Surrogate-model predictions for real and hypothetical materials (not first-principles results):

We ran ML-r2SCAN+rVV10 with HSE06 band edges on Fm-3m Al(100) on R-3c B2O3(0001) (remark: this method failed a lab check) and found that its barrier height ΦBp is 4.61 eV.